A fitted model's guesses for materials that may not exist (not calculations).

With ML-DFT (r2SCAN), we obtain for monoclinic intermetallic FeGa₂V₂ (space group #12) a sunlight absorbed by an opaque piece of 44.3 %.